Q: What does ML-r²SCAN give for monoclinic LiMgNb4AgO8 [P2/c, No. 13] (absolute temperature 300 K)?
A: The isochoric heat capacity is 2.87 MJ/(m³ K).

Task: estimate the ML-r²SCAN result for BaHfSi2O7 [C2] (at 300 K).
Answer: isochoric heat capacity 2.14 MJ/(m³ K)

Q: What does ML-r²SCAN give for cubic ordered Hg0.25Cd0.75Te [P-43m, No. 215] (absolute temperature 300 K)?
A: The isochoric heat capacity is 1.16 MJ/(m³ K).

Q: What does ML-r²SCAN give for monoclinic Ra2MgO3 [C2/c, No. 15] (absolute temperature 300 K)?
A: The isochoric heat capacity is 1.92 MJ/(m³ K).

Task: estimate the ML-r²SCAN+rVV10 result for cubic Mg3BeSe4 [P-43m, No. 215] (absolute temperature 300 K).
Answer: isochoric heat capacity 1.58 MJ/(m³ K)

Q: What does ML-r²SCAN+rVV10 give for orthorhombic Ba3OTe2 [Pnma, No. 62] (absolute temperature 300 K)?
A: The isochoric heat capacity is 1.12 MJ/(m³ K).

Q: What does ML-r²SCAN+rVV10 give for triclinic Sr5As3F [P-1, No. 2] (absolute temperature 300 K)?
A: The isochoric heat capacity is 1.36 MJ/(m³ K).

Task: estimate the ML-r²SCAN result for hexagonal Sc2OSeF2 [P63/m, No. 176] (absolute temperature 300 K).
Answer: isochoric heat capacity 2.37 MJ/(m³ K)

Q: What does ML-r²SCAN+U give for CaSnMn2O5 [P4/mmm] (at 300 K)?
A: The isochoric heat capacity is 2.73 MJ/(m³ K).

Q: What does ML-r²SCAN give for trigonal ScCrN3 [P31, No. 144] (absolute temperature 300 K)?
A: The isochoric heat capacity is 2.58 MJ/(m³ K).

Q: What does ML-r²SCAN+rVV10 give for orthorhombic WO2F2 (tungsten dioxydifluoride) [Cmcm, No. 63] (absolute temperature 300 K)?
A: The isochoric heat capacity is 2.46 MJ/(m³ K).

Task: estimate the ML-r²SCAN result for tetragonal LaCaPO [P4/nmm, No. 129] (absolute temperature 300 K).
Answer: isochoric heat capacity 1.61 MJ/(m³ K)

Task: estimate the ML-r²SCAN result for tetragonal Ta2NiRuSn2 [I-42d, No. 122] (absolute temperature 300 K).
Answer: isochoric heat capacity 2.09 MJ/(m³ K)

Task: estimate the ML-r²SCAN result for orthorhombic Sr2ZnMoO6 [Cmme, No. 67] (absolute temperature 300 K).
Answer: isochoric heat capacity 2.66 MJ/(m³ K)

Q: What does ML-r²SCAN+U+rVV10 give for tetragonal Cs2PbMnCl6 [P4/nmm, No. 129] (absolute temperature 300 K)?
A: The isochoric heat capacity is 1.29 MJ/(m³ K).

Q: What does ML-r²SCAN+U give for orthorhombic MnAl4O7 [Cmcm, No. 63] (absolute temperature 300 K)?
A: The isochoric heat capacity is 2.26 MJ/(m³ K).

Q: What does ML-r²SCAN+rVV10 give for Tl4HfS4 [P-1] (at 300 K)?
A: The isochoric heat capacity is 1.44 MJ/(m³ K).

Task: estimate the ML-r²SCAN+U result for monoclinic ZnFeP4O12 [C2/c, No. 15] (absolute temperature 300 K).
Answer: isochoric heat capacity 2.21 MJ/(m³ K)

Q: What does ML-r²SCAN+rVV10 give for cubic Na3As (trisodium arsenide) [Fm-3m, No. 225] (absolute temperature 300 K)?
A: The isochoric heat capacity is 1.88 MJ/(m³ K).

Task: estimate the ML-r²SCAN+rVV10 result for monoclinic Cs12ScSb3As2Cl24F12 [P21, No. 4] (absolute temperature 300 K).
Answer: isochoric heat capacity 1.38 MJ/(m³ K)

Task: estimate the ML-r²SCAN+U result for monoclinic MnSc2F8 [P2, No. 3] (absolute temperature 300 K).
Answer: isochoric heat capacity 2.65 MJ/(m³ K)

Q: What does ML-r²SCAN give for monoclinic Sr2Pd3O8 [C2/m, No. 12] (absolute temperature 300 K)?
A: The isochoric heat capacity is 2.26 MJ/(m³ K).

Task: estimate the ML-r²SCAN result for Fr3Cs2Ni10F25 [C2] (at 300 K).
Answer: isochoric heat capacity 2.37 MJ/(m³ K)

Task: estimate the ML-r²SCAN result for trigonal LaGeBO5 (LBGO) [P31, No. 144] (absolute temperature 300 K).
Answer: isochoric heat capacity 2.27 MJ/(m³ K)

Q: What does ML-r²SCAN+rVV10 give for orthorhombic Ba5In4Te4Se7 [Imm2, No. 44] (absolute temperature 300 K)?
A: The isochoric heat capacity is 1.20 MJ/(m³ K).

Q: What does ML-r²SCAN give for Sm6Si4Ge2O21 [P32] (at 300 K)?
A: The isochoric heat capacity is 2.32 MJ/(m³ K).

Task: estimate the ML-r²SCAN+rVV10 result for triclinic BiAu5S4 [P-1, No. 2] (absolute temperature 300 K).
Answer: isochoric heat capacity 1.71 MJ/(m³ K)

Task: estimate the ML-r²SCAN result for orthorhombic Al2Sn2PbSe2S6 [Cmcm, No. 63] (absolute temperature 300 K).
Answer: isochoric heat capacity 1.49 MJ/(m³ K)

Task: estimate the ML-r²SCAN+U result for rhombohedral Ba3ZnMnO6 [R-3c, No. 167] (absolute temperature 300 K).
Answer: isochoric heat capacity 2.36 MJ/(m³ K)

Q: What does ML-r²SCAN+rVV10 give for BaSr6Ca2As6 [P-1] (at 300 K)?
A: The isochoric heat capacity is 1.23 MJ/(m³ K).

Q: What does ML-r²SCAN+rVV10 give for orthorhombic TlSnBr3 [Pnma, No. 62] (absolute temperature 300 K)?
A: The isochoric heat capacity is 1.28 MJ/(m³ K).

Q: What does ML-r²SCAN give for monoclinic H20C20N5Cl3O5 [P2/c, No. 13] (absolute temperature 300 K)?
A: The isochoric heat capacity is 1.71 MJ/(m³ K).